Estimates, from a fitted model

Each compound, then its ML-estimated enthalpy of formation [eV/atom]
Sr$_2$O$_5$S: -2.70
sodium erbium thallium sulfide NaEr$_3$Tl$_4$S$_8$: -1.43
CoP9Pd3O27: -2.06
TiNi2Si: -0.66
niobium palladium silicide NbPd$_2$Si: -0.60
Er5Zr2: -0.08
rubidium copper selenide RbCuSe: -0.80
aluminum gallium oxide Al$_{0.1}$Ga$_{1.9}$O$_3$: -2.32
tricopper silicide: -0.09
rhodium molybdenum oxide Rh$_2$Mo$_3$O$_{12}$: -1.61
Bi2Br3FeI6: -0.49
divanadium hydride: -0.13
Bi$_2$S$_{1.39}$Te$_{1.61}$: -0.24
Nd2SrO4 [C2/m]: -3.54
Na3Y2BF12: -3.77
cobalt(III) bromide: -0.59
cesium lithium nitride Cs$_2$LiN: -0.15
ErBa$_3$S$_4$Cl: -2.49
calcium cadmium nitride Ca$_2$CdN$_2$: -0.68
Mo$_6$Co$_6$V$_3$Zr$_3$P$_4$: -0.59
copper palladium sulfide Cu$_2$PdS$_4$: -0.29
Li-Zr compound LiZr: 0.02
Sm-Ga compound SmGa: -0.70
bismuth tungsten oxide Bi$_2$W$_3$O$_9$: -1.83